These calculated values have been blurred a little, so none is exact

wurtzite gallium(III) nitride (No. 186), complex formed by Ga-site Sn and N-site C by approximate HSE06 => binding energy Eb (C_N^- + Sn_Ga^+ ⇌ (C_N–Sn_Ga)^0, energy released on pairing) 0.77 eV
baddeleyite-type hafnium dioxide, complex formed by the F interstitial and O-site S by approximate HSE06 (remark: S_O–F_i(+3) can rearrange into a lower defect; S_O–F_i can rearrange into a lower defect; the host may rearrange around S_O–F_i(+3); F_i can rearrange into a lower defect) => binding energy Eb (S_O^4+ + F_i^- ⇌ (S_O–F_i)^3+, energy released on pairing) 2.23 eV
rutile germanium oxide, complex formed by an O vacancy and Ge-site Si by approximate HSE06 => trap depth Ec − Et (0/2+) 1.14 eV
theta-aluminium oxide, O vacancy by approximate HSE06 => trap level Et − Ev (−/0) 6.38 eV
monoclinic ZrO2 (P21/c), Cl on O's site next to Hf on Zr's site by approximate HSE06 (remark: Cl_O–Hf_Zr(+3) has rearranged away from the named sites; the host may rearrange around Cl_O–Hf_Zr(+3); the host may rearrange around Cl_O(+3)) => binding energy Eb (Cl_O^3+ + Hf_Zr^0 ⇌ (Cl_O–Hf_Zr)^3+, energy released on pairing) -0.44 eV
ordered Hf0.5Zr0.5O2 (No. 7), complex formed by Hf-site W and Hf-site La, ordered alloy by approximate HSE06 (remark: some electrons of La_Hf–W_Hf(-4) may be the host's own; some electrons of W_Hf(-3) may be the host's own) => binding energy Eb (La_Hf^- + W_Hf^3- ⇌ (La_Hf–W_Hf)^4-, energy released on pairing) -0.26 eV
diamond cubic Si (Fd-3m), S on Si's site next to interstitial C by approximate HSE06 (remark: S_Si–C_i(0) can rearrange into a lower defect; S_Si–C_i(0) has rearranged away from the named sites; S_Si–C_i can rearrange into a lower defect) => trap level Et − Ev (0/+) -0.06 eV
4H-SiC (P63mc), C on Si's site next to C on Si's site by approximate HSE06 => trap level Et − Ev (0/+) 0.51 eV